compound & functional & remark & electron injection barrier [eV] \\
\hline
ScAl$_3$ in contact with Si(001), with segregated Cl & ML-r²SCAN with HSE06 band edges & this method failed a lab check & 0.28 \\
Mg$_3$La in contact with 3C-SiC(001) & ML-r²SCAN with HSE06 band edges & this method failed a lab check & 0.32 \\